{"formula": "Cs3NiO3", "sg": "P-1", "xc": "ML-r2SCAN+U", "maximum phonon gap width Δω_max [cm^-1]": 188}
{"formula": "HfInGa12AgS18", "sg": "R-3m", "xc": "ML-r2SCAN meta-GGA", "maximum phonon gap width Δω_max [cm^-1]": 22}
{"formula": "Cs2SiCl6", "sg": "Fm-3m", "xc": "ML-r2SCAN+rVV10", "maximum phonon gap width Δω_max [cm^-1]": 65}
{"formula": "BaMg2CrN4", "sg": "Pmn21", "xc": "ML-r2SCAN meta-GGA", "maximum phonon gap width Δω_max [cm^-1]": 106}
{"formula": "Cu3Ga2IrO6", "sg": "P63/mcm", "xc": "ML-r2SCAN meta-GGA", "maximum phonon gap width Δω_max [cm^-1]": 31}
{"formula": "K6I5", "sg": "C2/m", "xc": "ML-r2SCAN+rVV10", "maximum phonon gap width Δω_max [cm^-1]": 5}
{"formula": "Sb2InRuO6", "sg": "P21/c", "xc": "ML-r2SCAN meta-GGA", "maximum phonon gap width Δω_max [cm^-1]": 19}
{"formula": "Sr2SeS", "sg": "Pmn21", "xc": "ML-r2SCAN+rVV10", "maximum phonon gap width Δω_max [cm^-1]": 2}
{"formula": "Li2CeN2", "sg": "P-3m1", "xc": "ML-r2SCAN meta-GGA", "maximum phonon gap width Δω_max [cm^-1]": 0}
{"formula": "A15 Cr3Ir", "xc": "ML-r2SCAN meta-GGA", "maximum phonon gap width Δω_max [cm^-1]": 4}
{"formula": "TiSeS", "sg": "P3m1", "xc": "ML-r2SCAN+rVV10", "maximum phonon gap width Δω_max [cm^-1]": 5}
{"formula": "Se3Co4Ge2", "sg": "P-3m1", "xc": "ML-r2SCAN meta-GGA", "maximum phonon gap width Δω_max [cm^-1]": 0}
{"formula": "Ca3GaSb2P", "sg": "R3m", "xc": "ML-r2SCAN meta-GGA", "maximum phonon gap width Δω_max [cm^-1]": 37}
{"formula": "CoMnF6", "sg": "P-1", "xc": "ML-r2SCAN+U", "maximum phonon gap width Δω_max [cm^-1]": 36}
{"formula": "LiAg3Pd2O6", "sg": "C2/m", "xc": "ML-r2SCAN meta-GGA", "maximum phonon gap width Δω_max [cm^-1]": 26}
{"formula": "Ti2SiC MAX phase", "xc": "ML-r2SCAN meta-GGA", "maximum phonon gap width Δω_max [cm^-1]": 157}
{"formula": "Be2TeO", "sg": "I-42d", "xc": "ML-r2SCAN meta-GGA", "maximum phonon gap width Δω_max [cm^-1]": 90}
{"formula": "GdCoSeS6", "sg": "P312", "xc": "ML-r2SCAN+U", "maximum phonon gap width Δω_max [cm^-1]": 39}
{"formula": "Y2AlF9", "sg": "P-3m1", "xc": "ML-r2SCAN meta-GGA", "maximum phonon gap width Δω_max [cm^-1]": 88}
{"formula": "Sm3MnAlS7", "sg": "P63", "xc": "ML-r2SCAN meta-GGA", "maximum phonon gap width Δω_max [cm^-1]": 77}
{"formula": "LaZn13", "sg": "Fm-3c", "xc": "ML-r2SCAN meta-GGA", "maximum phonon gap width Δω_max [cm^-1]": 4}
{"formula": "Ta7AlP3Se4", "sg": "P-1", "xc": "ML-r2SCAN+rVV10", "maximum phonon gap width Δω_max [cm^-1]": 58}
{"formula": "LiAgAl2Te4", "sg": "I-4", "xc": "ML-r2SCAN+rVV10", "maximum phonon gap width Δω_max [cm^-1]": 101}
{"formula": "PdOS", "sg": "C2/m", "xc": "ML-r2SCAN+rVV10", "maximum phonon gap width Δω_max [cm^-1]": 104}